Values estimated by a neural network for known or invented materials:

Crystal & Symmetry & System & Functional & Result \\
\hline
Li2HgGeSe4 & I-42m & (001) surface, from the bulk band edges & ML-HSE06 hybrid DFT & ionization potential 5.54 eV \\
Au4Rh2Bi6AgCu3 & C222 & - & ML-r2SCAN meta-GGA & predicted band gap 0.00 eV \\